Estimates for ideal, clean interfaces

[estimated r2SCAN+rVV10] ZnSb (010) covered by ZrH2 (112) (remark: this method failed a lab check: work of separation): work of interfacial separation = 1.55 J m-2
[estimated r2SCAN+rVV10] HoAs (100) covered by TiAl3 (001): work of interfacial separation = 1.66 J m-2
[estimated r2SCAN+rVV10] Imm2 Cu2GeTe3(101) on P63mc Ru7B3(0001): work of interfacial separation = 3.11 J m-2
[estimated r2SCAN+rVV10] SrHfO3 (010) covered by LiAlSi (100): work of interfacial separation = 2 J m-2